1. LaCrP<sub>2</sub>O<sub>8</sub> (P-3m1, #164): ML-r2SCAN+U electron DOS mass m<sub>de</sub> 13.0 m_0
2. barite-type CsClO<sub>4</sub>: ML-DFT-r2SCAN electron DOS mass m<sub>de</sub> 0.56 m_0
3. AgRuF5 (C2/c): ML-DFT-r2SCAN electron DOS mass m<sub>de</sub> 21.4 m_0
4. Rb<sub>3</sub>AsO<sub>3</sub>Cr (P2<sub>1</sub>/m, #11): ML-DFT-r2SCAN electron DOS mass m<sub>de</sub> 5.9 m_0
5. IrRuY<sub>2</sub>NaH<sub>12</sub> (R3m, #160): ML-DFT-r2SCAN electron DOS mass m<sub>de</sub> 1.89 m_0
6. MgMnCrO6 (P1): ML-r2SCAN+U electron DOS mass m<sub>de</sub> 5.5 m_0
7. MoZnMnCs<sub>3</sub>F<sub>11</sub> (P-1, #2): ML-r2SCAN+U electron DOS mass m<sub>de</sub> 11.7 m_0
8. Ba<sub>2</sub>MnP<sub>2</sub>O<sub>8</sub> (P2<sub>1</sub>/c, #14): ML-r2SCAN+U electron DOS mass m<sub>de</sub> 0.51 m_0
9. Al<sub>2</sub>CdGeN<sub>4</sub> (Pmn2<sub>1</sub>, #31): ML-r2SCAN+rVV10 electron DOS mass m<sub>de</sub> 0.254 m_0
10. Zn<sub>3</sub>TlSc<sub>3</sub>Se<sub>8</sub> (Fd-3m, #227): ML-r2SCAN+rVV10 electron DOS mass m<sub>de</sub> 0.78 m_0
11. WNa<sub>5</sub>O<sub>5</sub> (C2/m, #12): ML-r2SCAN+U electron DOS mass m<sub>de</sub> 2.26 m_0
12. Li2Si2Se5 (Pna21): ML-r2SCAN+rVV10 electron DOS mass m<sub>de</sub> 1.67 m_0
13. PdRb<sub>16</sub>Ge<sub>7</sub>Cl<sub>46</sub> (I4/mmm, #139): ML-r2SCAN+rVV10 electron DOS mass m<sub>de</sub> 2.55 m_0
14. Y<sub>2</sub>BaTe<sub>4</sub> (Pnma, #62): ML-r2SCAN+rVV10 electron DOS mass m<sub>de</sub> 0.52 m_0
15. SrSbO<sub>2</sub>Br (Cmcm, #63): ML-DFT-r2SCAN electron DOS mass m<sub>de</sub> 1.02 m_0
16. C<sub>2</sub>H<sub>7</sub>NO<sub>3</sub>S (P2<sub>1</sub>/c, #14): ML-r2SCAN+rVV10 electron DOS mass m<sub>de</sub> 0.80 m_0